These calculated values have been blurred a little, so none is exact.

As for the F_O-V_O associate in cubic yttrium(III) oxide (Ia-3), the (2+/1+) charge transition level above the VBM with approximate HSE06 comes out at about 4.2 eV.
The approximate HSE06 value of the bulk-to-interface segregation energy ΔE_seg (Si0.5Ge0.5 bulk reference) for S in place of Ge or Si at the interface of Si0.5Ge0.5 on Si(110) (1.19×10¹⁴ per cm²) (remark: the alloy is an ordered stand-in) is about 0.07 eV.
For reference, the approximate r2SCAN E_rel (lowest found at r = 4.56 Å, q = +2, zero at the nearest pair) for Ga on Zn's site next to In on Zn's site in wurtzite ZnO (P63mc) is -0.14 eV.
In the case of Be in place of Al or Ga at the interface of AlAs on GaAs(001) (1.56×10¹⁴ per cm²), the bulk-to-interface segregation energy ΔE_seg (AlAs bulk reference) from approximate r2SCAN is -0.30 eV.
The approximate r²SCAN (Ansatz, on a learned potential's structure, mesh ang: 45) prediction for the segregation energy normalised per defect of a Σ7(123) grain boundary in Cu with S at interstitial site 3 and C substituted at the tight site in a 2-fold supercell is about -0.53 eV.
For Au migration by the interstitial mechanism in CaF2 (Fm-3m, fluorite-type, charge +1), approximate HSE06 gives the barrier to long-range migration in three dimensions as about 0.87 eV.
In the approximate HSE06 with spin–orbit coupling description of the junction between ZnMgSe (81.25% Zn) and Zn0.1875Mg0.8125S0.75Se0.25 (substrate: GaAs(001)), the conduction-band edge of Zn0.1875Mg0.8125S0.75Se0.25 above that of Zn0.8125Mg0.1875Se is about 0.4 eV.
Entry for the tetragonal CuGaSe2 (101)/tetragonal Ba2ZnN2 (110) heterojunction: approximate r²SCAN+rVV10 with HSE06 band edges valence-band edge of CuGaSe2 above that of Ba2ZnN2 = about 0.7 eV.
Applied to the H_i defect in diamond cubic silicon, approximate r2SCAN gives the metastable (1+/0) charge transition level above the VBM as about 0.6 eV.
Density functional theory with approximate r²SCAN with HSE06 band edges puts the Schottky barrier height for holes for CdTe (110) with a Mo overlayer (remark: this method failed a lab check: a barrier's change between two contacts on one III–V crystal; this method failed a lab check: a barrier's change between two nitrides or other such compounds on Si or Ge) at about 1.74 eV.
Note on substitutional Bi on Ge or Si sites at the Si0.75Ge0.25/Si(001) interface (at a coverage of 1.69 × 10¹⁴ atoms cm⁻²) (remark: the alloy is an ordered stand-in): segregation energy from bulk Si with approximate r2SCAN is about -0.11 eV.
As for the Sb-for-Si substitution at plane 5, site 1 (4-fold coordinated by Si) in a-Pt0.50Si0.50-on-Si contact sample 1, the segregation energy E_seg from the bulk with approximate r²SCAN (Ansatz, on VASP's structure, spin orbit: False) comes out at about -0.72 eV.
Approximate r2SCAN puts the highest transition state energy for dopant hopping for the sulfur–vacancy pair moving on the oxygen sublattice in α-quartz germanium oxide (charge state +2) at 2.21 eV.
For substitutional Sn on Ge or Si sites at the Si0.5Ge0.5/Si(001) interface (at a coverage of 1.69 × 10¹⁴ atoms cm⁻²) (remark: the alloy is an ordered stand-in), approximate HSE06 gives the bulk-to-interface segregation energy ΔE_seg (Si0.5Ge0.5 bulk reference) as about 0.0 eV.
Within approximate HSE06, the metastable (0/1-) charge transition level below the CBM for the Zr_Hf-O_i associate in baddeleyite-type hafnium dioxide comes to about 2.61 eV.
The approximate r2SCAN value of the highest transition state energy for dopant hopping for the indium–vacancy pair moving on the silver sublattice in fcc elemental silver is about 0.45 eV.
Based on approximate HSE06, the barrier to long-range migration in three dimensions for helium diffusing interstitially in 3C-silicon carbide (charge state 0) is estimated at about 1.23 eV.
Note that the approximate r²SCAN+rVV10 with HSE06 band edges Schottky barrier height for electrons for 1L-MoSi2N4/HfSiS (remark: this method failed a lab check: a barrier's change between two contacts, against spectra) is 1.51 eV.
